{"compound": "CrSc9Mg5S20", "space_group": "P21/m, monoclinic", "method": "ML-r2SCAN", "hole mass [m_e]": 2.53}
{"compound": "LaScO3/SrHfO3 on PrScO3(001)", "method": "an ML model of a dielectric-dependent hybrid + SOC", "remark": "this method failed a lab check", "hole barrier from the first layer into the second [eV]": 0.55}
{"compound": "YCaCsTe3", "space_group": "P21/m, monoclinic", "method": "ML-r2SCAN+rVV10", "remark": "without LO-TO splitting", "highest zone-center phonon frequency [cm⁻¹]": 208}
{"compound": "Ba3NaFe7S14", "space_group": "P-1", "method": "ML-HSE06", "electronic permittivity": 6.02}